At the ML-r2SCAN meta-GGA level, amorphous iron-chromium-boron (77 at.% Fe, 10 at.% Cr and 13 at.% B) (remark: a learned potential made the glass; the modulus is about 15% above a fully relaxed glass's) shows an elastic modulus (E) of 154 GPa.